Surrogate-model predictions

At the surrogate r2SCAN+rVV10 level, the interface between Rh(111) and orthorhombic perovskite-type NaTaO$_3$(001) (remark: this method failed a lab check: a work of adhesion's change between two substrates) shows a separation work of 1.1 J/m2.

At the surrogate r2SCAN+rVV10 level, Pm-3m ErMg(100) on P63/mcm Ti5Si3(0001) shows an ideal work of separation (W$_{sep}$) of 2.8 J/m2.

According to surrogate r2SCAN+rVV10, Pnnm FeP2(101) on Pnma SrHfO3(010) has an ideal work of separation (W$_{sep}$) of 1.8 J/m2.

According to surrogate r2SCAN+rVV10, Bi$_4$Se$_3$(0001) [R$\bar{3}$m] on PtSe$_2$(0001) [P$\bar{3}$m1] has an ideal work of separation (W$_{sep}$) of 0.4 J/m2.